Estimated by a model fitted to DFT

At the ML-estimated r2SCAN+rVV10 level, tungsten(110) on a tungsten carbide-type molybdenum monocarbide (10$\bar{1}$0) substrate (remark: this method has passed no lab check, and failed one on pairs that react) shows a work of separation (WoS) of 6.11 J m⁻².
At the ML-estimated r2SCAN+rVV10 level, a platinum(110) [Fm$\bar{3}$m]/cadmium fluoride (110) [Fm$\bar{3}$m] stack (remark: this method failed a lab check: work of separation) shows a work of interfacial separation of 1.1 J m⁻².
According to ML-estimated r2SCAN+rVV10, a titanium trialuminide (112) [I4/mmm]/cadmium cyanamide (01$\bar{1}$2) [R$\bar{3}$m] stack (remark: this method failed a lab check: work of separation) has a work of interfacial separation of 1.44 J m⁻².
According to ML-estimated r2SCAN+rVV10, P-3m1 BaMg2P2(10-11) on P-3m1 CaMg2N2(10-11) has a work of interfacial separation of 0.96 J m⁻².
At the ML-estimated r2SCAN+rVV10 level, a tantalum hemicarbide (01$\bar{1}$1) [P$\bar{3}$m1]/scandium antimonide (100) [Fm$\bar{3}$m] stack shows a work of interfacial separation of 2.21 J m⁻².
According to ML-estimated r2SCAN+rVV10, an iridium(111) [Fm$\bar{3}$m]/FeAl$_6$(111) [Cmcm] stack has a work of interfacial separation of 4.96 J m⁻².
At the ML-estimated r2SCAN+rVV10 level, a silicon nitride (0001) [P6$_3$/m]/CaMg$_2$As$_2$(0001) [P$\bar{3}$m1] stack shows a work of interfacial separation of 2.54 J m⁻².
At the ML-estimated r2SCAN+rVV10 level, a gallium phosphide (100) [F$\bar{4}$3m]/potassium tantalate (110) [Pm$\bar{3}$m] stack shows a work of interfacial separation of 0.94 J m⁻².
According to ML-estimated r2SCAN+rVV10, I4/mcm Fe2B(101) on Pm-3m KMgH3(110) (remark: this method failed a lab check: work of separation) has a work of interfacial separation of 1.53 J m⁻².
At the ML-estimated r2SCAN+rVV10 level, a PtCoO$_2$(01$\bar{1}$2) [R$\bar{3}$m]/Mo$_3$B$_2$(201) [P4/mbm] stack shows a work of interfacial separation of 3.38 J m⁻².
At the ML-estimated r2SCAN+rVV10 level, a holmium monosulfide (100) [Fm$\bar{3}$m]/Ru$_5$Si$_3$(100) [Pbam] stack shows a work of interfacial separation of 2.43 J m⁻².
At the ML-estimated r2SCAN+rVV10 level, a titanium monosilicide (001) [Pnma]/Nb$_4$AlC$_3$(0001) [P6$_3$/mmc] stack shows a work of interfacial separation of 3.82 J m⁻².